Properties predicted by machine learning for materials that may not exist

* junction between NaSbO3 and SrHf0.5Ti0.5O3, (001) orientation, at the in-plane lattice constant of SrTiO3: an ML model of a dielectric-dependent hybrid+SOC (remark: this method failed a lab check) barrier height for electrons going from NaSbO3 to SrHf0.5Ti0.5O3 2.19 eV